Neural-network predictions (not first-principles results).

Calculations on V₅Hf₁₀Te₉ (space group P6₃/mcm, No. 193) with ML-r2SCAN meta-GGA (remark: without LO-TO splitting) yield a highest-frequency Γ mode without LO–TO splitting of 288 cm-1.
Calculations on Hg(AsF6)F (space group P-1) with ML-r2SCAN+rVV10 (remark: without LO-TO splitting) yield a highest-frequency Γ mode without LO–TO splitting of 738 cm-1.
With ML-r2SCAN meta-GGA, we obtain for K₆SrF₈ (space group R-3, No. 148) (remark: without LO-TO splitting) a highest-frequency Γ mode without LO–TO splitting of 334 cm-1.
Calculations on Ac2Ti2TaNbO12 (space group P2) with ML-PBE0 (remark: without LO-TO splitting) yield a highest-frequency Γ mode without LO–TO splitting of 850 cm-1.
With ML-r2SCAN meta-GGA, we obtain for KFeSe₂O₈ (space group C2/m, No. 12) (remark: without LO-TO splitting) a highest-frequency Γ mode without LO–TO splitting of 978 cm-1.
With ML-r2SCAN+U, we obtain for TcCrSr₂O₆ (space group P2/m, No. 10) (remark: without LO-TO splitting) a highest-frequency Γ mode without LO–TO splitting of 787 cm-1.
With ML-r2SCAN+rVV10, we obtain for GaZn₂LiS₄ (space group I-42m, No. 121) (remark: without LO-TO splitting) a highest-frequency Γ mode without LO–TO splitting of 401 cm-1.
With ML-r2SCAN meta-GGA, we obtain for Cu₂LaF₈ (space group C2, No. 5) (remark: without LO-TO splitting) a highest-frequency Γ mode without LO–TO splitting of 559 cm-1.
With ML-r2SCAN+rVV10, we obtain for BPS₄ (space group P-42c, No. 112) (remark: without LO-TO splitting) a highest-frequency Γ mode without LO–TO splitting of 726 cm-1.
With ML-r2SCAN meta-GGA, we obtain for Zn₂ThGe₂ (space group I4/mmm, No. 139) (remark: without LO-TO splitting) a highest-frequency Γ mode without LO–TO splitting of 229 cm-1.
Calculations on PtZnIn₂O₆ (space group P2₁/c, No. 14) with ML-r2SCAN meta-GGA (remark: without LO-TO splitting) yield a highest-frequency Γ mode without LO–TO splitting of 664 cm-1.
With ML-r2SCAN meta-GGA, we obtain for Sc₃NaSi₆ (space group Pnma, No. 62) (remark: without LO-TO splitting) a highest-frequency Γ mode without LO–TO splitting of 430 cm-1.
Calculations on Gd₄Li₅Si₄O₁₆F (space group I-4, No. 82) with ML-r2SCAN meta-GGA (remark: without LO-TO splitting) yield a highest-frequency Γ mode without LO–TO splitting of 968 cm-1.
With ML-r2SCAN meta-GGA, we obtain for TlNb3O8 (space group Immm) (remark: without LO-TO splitting) a highest-frequency Γ mode without LO–TO splitting of 948 cm-1.
With ML-r2SCAN meta-GGA, we obtain for PbSn₂Ga₂Cd₂O₉ (space group P1, No. 1) (remark: without LO-TO splitting) a highest-frequency Γ mode without LO–TO splitting of 700 cm-1.
With ML-r2SCAN meta-GGA, we obtain for PtKCsP₂ (space group Cmcm, No. 63) (remark: without LO-TO splitting) a highest-frequency Γ mode without LO–TO splitting of 495 cm-1.